Estimates from a network trained on simulations

We ran ML-HSE06 + SOC on the interface of Al0.375Ga0.625As0.6875P0.3125 with GaAsSb (Sb content 50%) on InP(001) (remark: this method failed a lab check) and found that its hole barrier from the first layer into the second is -0.48 eV.

We ran ML-r²SCAN+rVV10 on bilayer Nb2AgSe4 (remark: this method failed a lab check) and found that its work of separation is 0.413 J/m².

When tetragonal F6LiMgV (#102) is calculated with ML-r2SCAN (remark: without LO-TO splitting), the top optical phonon is 618 cm⁻¹.

When monoclinic Co2Fe3 (20-1) (#12) is calculated with ML-r2SCAN, the surface energy is 2.75 J/m².